Surrogate-model predictions for materials that may not exist (not calculations)

Calculations on VF4 (P42/mnm, tetragonal) with ML-r2SCAN+U+rVV10 yield an electron DOS effective mass of 26.2 m_0.
Calculations on TiWFe4BeSi (I41md, tetragonal) with ML-r²SCAN yield an electron DOS effective mass of 2.28 m_0.
With ML-r2SCAN+rVV10, we obtain for RbCd2Br5 (P21/m, monoclinic) an electron DOS effective mass of 0.34 m_0.
With ML-r²SCAN, we obtain for CaAgF5 (P21/c) an electron DOS effective mass of 12.3 m_0.
Calculations on Sr3Sn2 (P43212, tetragonal) with ML-r²SCAN yield an electron DOS effective mass of 1.41 m_0.
With ML-r²SCAN, we obtain for RbInP2O7 (P21/c, monoclinic) an electron DOS effective mass of 0.53 m_0.
Calculations on Sr2LaCoTe4 (P2/m) with ML-r2SCAN+rVV10 yield an electron DOS effective mass of 1.94 m_0.
Calculations on C32H22Cl2V2O4Pd (P-1) with ML-r2SCAN+rVV10 yield an electron DOS effective mass of 13.4 m_0.
With ML-r2SCAN+rVV10, we obtain for RbUH2Br8 (P-1) an electron DOS effective mass of 13.6 m_0.
With ML-r2SCAN+rVV10, we obtain for Cs3Ge2I7 (I4/mmm, tetragonal) an electron DOS effective mass of 0.81 m_0.
Calculations on RbKCa2W2Re2O16 (P2, monoclinic) with ML-r²SCAN yield an electron DOS effective mass of 7.9 m_0.
With ML-r²SCAN, we obtain for MgTi2Rh3Bi3 (Cc, monoclinic) an electron DOS effective mass of 1.52 m_0.
Calculations on Ag2CdGeSe2S2 (C2, monoclinic) with ML-r²SCAN yield an electron DOS effective mass of 0.118 m_0.
With ML-r²SCAN, we obtain for RbCu2H3P2O8F2 (C2/m) an electron DOS effective mass of 20.4 m_0.
Calculations on Cs2Al2As2O7 (P-3m1) with ML-r²SCAN yield an electron DOS effective mass of 2.08 m_0.
Calculations on NaCoO2 (P63/mmc, hexagonal) with ML-r2SCAN+U yield an electron DOS effective mass of 4.6 m_0.